Estimates, from a fitted model

For each compound: ML-estimated elastic constant C33 [GPa]; ML-estimated heat of formation [eV/atom]; ML-estimated characteristic Debye temperature [K]; ML-estimated thermal conductivity [W/(m K)]
Eu3Co8Sn4 is 158, -0.29, 241, 7.3
LuNi₂Pd₂C is 268, -0.47, 265, 15.6
Rh₅Si₃ is 333, -0.79, 378, 11.0
V₀.₃Fe₀.₇P (P6₃/mmc) is 336, -0.62, 601, 9.9
Rb₂CdNi₂I₈ is 27.2, -0.82, 112, 0.51
Mn₃Ca is 110, -0.02, 321, 4.47
Sn2H6Se is 18.1, 0.07, 171, 3.35
Mg₀.₉₅Mn₀.₀₅H₂O₂ is 49.8, -1.89, 570, 12.1
Ni₈Ge is 274, -0.15, 423, 43.9
V₂O (P6₃/mmc) is 372, -1.47, 578, 22.9
Mg0.035Zr0.035Al0.8835Sc0.0465N is 324, -1.63, 851, 9.9